Surrogate-model predictions for known or invented materials:

* C11H4O3S2 in C2/m: ML-r2SCAN and r2SCAN+rVV10 static dielectric constant 4.90
* CaCdSi$_{2}$F$_{12}$ in F222: ML-PBEsol+U static dielectric constant 5.73
* Ba$_{3}$MnAl$_{2}$Bi$_{2}$Te$_{10}$ in R3: ML-HSEsol static dielectric constant 20.9
* BaWO$_{4}$ in I4$_{1}$/a: ML-HSE06 static dielectric constant 8.9